Rough figures, taken from calculations and perturbed at random

We ran approximate HSE06 on a nearest-neighbor pair of a Ta atom occupying a Hf site and substitutional Al on the Hf sublattice in ferroelectric orthorhombic HfO2 (remark: some electrons of Al_Hf–Ta_Hf(-6) may be the host's own; Al_Hf–Ta_Hf(-6) may not be converged; some electrons of Ta_Hf(-5) may be the host's own; Ta_Hf(-5) may not be converged) and found that its fixed-charge binding energy (q = -6) is -0.72 eV.